formula  symmetry  functional  shear modulus [GPa]
AgMg2InS4  Pmn21  ML-r²SCAN  18
Ta11Si8  Pnma  ML-r²SCAN  116